Learned estimates of DFT results for known or invented materials (not simulated directly):

ML-r2SCAN predicts that Sr$_3$ZnRuWO$_9$ (P6$_3$mc, No. 186) has a DOS-weighted average phonon frequency ω$_{av}$ of 306 cm-1.
ML-r2SCAN gives BiFeTeO6 (P4/nnc) a DOS-weighted average phonon frequency ω$_{av}$ of 351 cm-1.
ML-r2SCAN gives YIrIn$_5$ (P4/mmm, No. 123) a DOS-weighted average phonon frequency ω$_{av}$ of 112 cm-1.
ML-r²SCAN+U gives Zr(SO$_3$)$_2$ (P2$_1$/c, No. 14) a DOS-weighted average phonon frequency ω$_{av}$ of 436 cm-1.
ML-r2SCAN gives rhombohedral GaF$_3$ a DOS-weighted average phonon frequency ω$_{av}$ of 318 cm-1.
ML-r2SCAN gives Ca$_4$Mo$_3$WO$_{16}$ (I4$_1$/a, No. 88) a DOS-weighted average phonon frequency ω$_{av}$ of 377 cm-1.
ML-r2SCAN predicts that Ca$_6$Pd$_2$O (P2$_1$/c, No. 14) has a DOS-weighted average phonon frequency ω$_{av}$ of 151 cm-1.
ML-r2SCAN gives Ti$_2$N (I4$_1$/amd, No. 141) a DOS-weighted average phonon frequency ω$_{av}$ of 361 cm-1.
ML-r2SCAN gives CuHf$_2$RhO$_6$ (Cmmm, No. 65) a DOS-weighted average phonon frequency ω$_{av}$ of 335 cm-1.
ML-r²SCAN+U+rVV10 predicts that KFeI3 (C2/c) has a DOS-weighted average phonon frequency ω$_{av}$ of 86 cm-1.
ML-r2SCAN predicts that Rb$_2$Ca$_3$Bi$_2$O$_9$ (R32, No. 155) has a DOS-weighted average phonon frequency ω$_{av}$ of 282 cm-1.
ML-r²SCAN+U predicts that RaMgVF$_6$ (P-31c, No. 163) has a DOS-weighted average phonon frequency ω$_{av}$ of 258 cm-1.
ML-r2SCAN predicts that BiGaTeO$_6$ (P-31c, No. 163) has a DOS-weighted average phonon frequency ω$_{av}$ of 362 cm-1.
ML-r²SCAN+U predicts that RhPdO$_3$ (P-1, No. 2) has a DOS-weighted average phonon frequency ω$_{av}$ of 379 cm-1.
ML-r2SCAN gives CaMn$_2$O$_4$(O$_2$)$_2$ (Fddd, No. 70) a DOS-weighted average phonon frequency ω$_{av}$ of 406 cm-1.
ML-r2SCAN predicts that C$_{10}$H$_8$O$_3$ (P-1, No. 2) has a DOS-weighted average phonon frequency ω$_{av}$ of 1112 cm-1.
ML-r2SCAN predicts that Ca2IrSe (Fm-3m) has a DOS-weighted average phonon frequency ω$_{av}$ of 134 cm-1.
ML-r2SCAN predicts that Zr$_3$GaC$_2$ (P6$_3$/mmc, No. 194) has a DOS-weighted average phonon frequency ω$_{av}$ of 300 cm-1.
ML-r2SCAN gives Ca$_3$Mn$_3$Ga$_3$Pt$_8$Au$_4$ (P1, No. 1) a DOS-weighted average phonon frequency ω$_{av}$ of 125 cm-1.
ML-r2SCAN gives PrZn$_2$Cu$_2$ (I4/mmm, No. 139) a DOS-weighted average phonon frequency ω$_{av}$ of 127 cm-1.
ML-r2SCAN predicts that PdAsTe (P2$_1$3, No. 198) has a DOS-weighted average phonon frequency ω$_{av}$ of 135 cm-1.
ML-r²SCAN+rVV10 gives Zn$_3$PbO$_{32}$ (P2/m, No. 10) a DOS-weighted average phonon frequency ω$_{av}$ of 365 cm-1.
ML-r²SCAN+U predicts that HoCrTeO$_6$ (P-31c, No. 163) has a DOS-weighted average phonon frequency ω$_{av}$ of 397 cm-1.
ML-r2SCAN predicts that Y$_2$Cr$_3$O$_{12}$ (Fddd, No. 70) has a DOS-weighted average phonon frequency ω$_{av}$ of 408 cm-1.